A fitted model's guesses for real and hypothetical materials.

amorphous Zr47Si46Fe7 oxide
functional: ML-r2SCAN meta-GGA
remark: a learned potential made the glass
low-frequency dielectric constant: 11.0

amorphous Mo61Nb39 oxide
functional: ML-r2SCAN meta-GGA
remark: a learned potential made the glass
low-frequency dielectric constant: 16.9

melt-quenched amorphous Sn0.43Te0.37S0.12Sb0.08
functional: ML-r2SCAN meta-GGA
remark: a learned potential made the glass
low-frequency dielectric constant: 40.9

melt-quenched amorphous Al0.68Zr0.26La0.06O1.63
functional: ML-r2SCAN meta-GGA
remark: a learned potential made the glass
low-frequency dielectric constant: 13.5

melt-quenched amorphous Hf0.81Zr0.1Si0.09Ox
functional: ML-r2SCAN meta-GGA
remark: a learned potential made the glass
low-frequency dielectric constant: 18.0

amorphous Ba47Ag30Se23
functional: ML-r2SCAN meta-GGA
remark: a learned potential made the glass
low-frequency dielectric constant: 18.3

melt-quenched amorphous Ba0.59W0.21Al0.2O1.52
functional: ML-r2SCAN meta-GGA
remark: a learned potential made the glass
low-frequency dielectric constant: 12.5

melt-quenched amorphous Si0.36Se0.3As0.29Sb0.05
functional: ML-r2SCAN meta-GGA
remark: a learned potential made the glass
low-frequency dielectric constant: 10.7

amorphous Ta56Nb23Al21 oxide
functional: ML-r2SCAN meta-GGA
remark: a learned potential made the glass
low-frequency dielectric constant: 16.0

amorphous Mg59H28C13 at 1.996 g/cm³
functional: ML-r2SCAN meta-GGA
remark: a learned potential made the glass
low-frequency dielectric constant: 11.8

amorphous As19S15W5Se61
functional: ML-r2SCAN meta-GGA
remark: a learned potential made the glass
low-frequency dielectric constant: 9.3

melt-quenched amorphous Lu0.7Ga0.22W0.08O1.62
functional: ML-r2SCAN meta-GGA
remark: a learned potential made the glass
low-frequency dielectric constant: 14.9